## Ni2BiUO6 (P2_1/c, no. 14)
ML-r2SCAN meta-GGA results
shear modulus: 56 GPa

## CsZnFeCl6 (P312, no. 149)
ML-HSE06 hybrid DFT results
estimated band gap: 3.16 eV

## Th5Hg2C3 (R-3m, no. 166), (10-11)-oriented surface
ML-DFT (PBEsol) results
surface energy: 1.16 J/m²

## InAs0.625P0.375/InP0.5Sb0.5 on GaSb(110)
ML-HSE06 with spin–orbit coupling results
remark: this method failed a lab check
hole barrier from the first layer into the second: -0.39 eV

## Cu4O3 (I41/amd)
ML-PBEsol+U results
static permittivity: 10.2

## Pr2NiMnO6 (P21/c), at 300 K
ML-r2SCAN+U results
isotopically pure lattice thermal conductivity: 5.7 W/(m K)

## BaSrNiSi (F-43m)
ML-HSE06 hybrid DFT results
estimated band gap: 0.00 eV

## Im-3m niobium(110)/P4/nmm calcium hydride bromide (001)
ML-r2SCAN+rVV10 with HSE06 band edges results
remark: this method failed a lab check
electron barrier: 1.06 eV

## a-Si20.9B17.8O47.2N14.1
ML-r2SCAN+rVV10 results
remark: a learned potential made the glass
density: 2.16 g/cm³

## Zr3PdRh2Zn3 (P-62m, no. 189)
ML-r2SCAN meta-GGA results
energy of formation: -0.67 eV per atom

## boron arsenide (110) contacted by Y3Si5
ML-r2SCAN meta-GGA results
interface energy: 0.14 J/m²

## Ba2Ga2In (P4/mbm, no. 127)
ML-r2SCAN meta-GGA results
energy of formation: -0.45 eV per atom